ML estimates for real and hypothetical materials (not first-principles results):

Within ML-r2SCAN+rVV10 with HSE06 band edges, Os(0001) on Nb2O5(100) (B-type pentoxide structure) is found to have an electron barrier of 0.87 eV.

Within ML-r2SCAN+rVV10 with HSE06 band edges, Bi(0001) on a Zr-terminated SrZrO₃(010) (orthorhombic perovskite type) substrate is found to have an electron barrier of 2.63 eV.

Nb(110) on Sc2O3(110) (bixbyite structure) was studied in ML-r2SCAN+rVV10 with HSE06 band edges, where its electron barrier equals 1.50 eV.

Cu₃Au(111) on a Ta₂O₅(100) (B-type pentoxide type) substrate was studied in ML-r2SCAN+rVV10 with HSE06 band edges, where its electron barrier equals 0.61 eV.